BeSe(100) (F-43m) covered by AgBr(110) (Fm-3m) | ML-r²SCAN+rVV10 with HSE06 band edges | valence offset (film less substrate): -0.42 eV